Surrogate-model predictions

* diamond, bromine substituting for carbon next to magnesium replacing a carbon atom: ML-HSE06 (remark: shallow levels aren't counted) 0/-1 level, VBM-referenced 3.42 eV
* diamond cubic Si, complex of substitutional As on the Si site and Cr at an interstitial site at nearest-neighbour separation: ML-estimated HSE06 (remark: shallow levels aren't counted) thermodynamic charge transition level (+2/+1) from the valence band 0.61 eV
* quartz-type GeO2, nearest-neighbour configuration of substitutional Lu on the Ge site and P on the Ge sublattice: estimated HSE06 (remark: shallow levels aren't counted) thermodynamic charge transition level (+1/0) from the valence band 1.23 eV
* polar orthorhombic HfO2, single H interstitial and one Ni atom in an interstitial position on neighbouring sites: ML-estimated HSE06 (remark: shallow levels aren't counted) (+1/-1) level measured from the valence band maximum 3.96 eV
* 4H-SiC, nearest-neighbor pair of a H atom at an interstitial site and Sc on the C site: ML-predicted HSE06 (remark: shallow levels aren't counted) energy of the +2/+1 transition above the valence band top 0.7 eV
* wurtzite GaN, nearest-neighbor pair of a Re_Ga substitution and oxygen substituting for nitrogen: ML-HSE06 (remark: shallow levels aren't counted) +2/+1 level relative to the VBM 1.77 eV
* h-BN in P63/mmc, C on B's site next to P on B's site: estimated HSE06 (remark: shallow levels aren't counted) transition level above valence band (+2/+1) 1.99 eV
* wurtzite ZnO in P63mc, nitrogen replacing an oxygen atom next to substitutional phosphorus on the zinc sublattice: ML-predicted HSE06 (remark: shallow levels aren't counted) +2/0 level relative to the VBM 2.35 eV
* diamond-cubic germanium, substitutional carbon dopant adjacent to vanadium in an interstitial position: surrogate HSE06 (remark: shallow levels aren't counted) (1+/0) level relative to the valence band maximum 0.49 eV
* Si2N2O in Cmc21, Sn on the Si site next to a missing O atom: ML-estimated HSE06 (remark: shallow levels aren't counted) thermodynamic -1/-2 level above the valence band 4.83 eV
* β-Ga2O3, Ga vacancy directly beside the P_Ga substitutional defect: surrogate HSE06 (remark: shallow levels aren't counted) E(0/-1) − E_VBM 1.6 eV
* β-Si3N4 in P63/m, Te_N substitutional defect adjacent to Ti substituting for Si: surrogate HSE06 (remark: shallow levels aren't counted) position of the +2/+1 level above the VBM 0.61 eV
* wurtzite AlN, nearest-neighbor pair of arsenic substituting for nitrogen and substitutional arsenic on the nitrogen sublattice: estimated HSE06 (remark: shallow levels aren't counted) (+2/+1) level measured from the valence band maximum 1.8 eV
* zinc-blende InP, missing phosphorus atom beside oxygen at a phosphorus site: ML-estimated HSE06 (remark: shallow levels aren't counted) transition level above valence band (+2/0) 0.74 eV
* rutile SnO2, first-neighbour pair formed by the F-on-O substitution and the Na-on-Sn substitution: ML-HSE06 (remark: shallow levels aren't counted) transition level above valence band (+2/+1) 0.06 eV
* bixbyite In2O3, Cd_In-Zr_In pair: ML-predicted HSE06 (remark: shallow levels aren't counted) thermodynamic +1/0 level above the valence band 0.42 eV